compound	symmetry	system	functional	remark	result
La$_2$O$_3$	#206	praseodymium on the lanthanum site (Pr$_{\mathrm{La}}$)	ML-r²SCAN with HSE06 band edges	further charges may be stable; 4f levels left out	(0/-1) acceptor level above the valence band 4.72 eV
Si$_{0.49}$Y$_{0.39}$La$_{0.12}$O$_{1.5}$N$_{0.17}$ glass	-	-	ML-DFT (r2SCAN)	a learned potential made the glass	estimated electronic band gap taking tail states into account 3.90 eV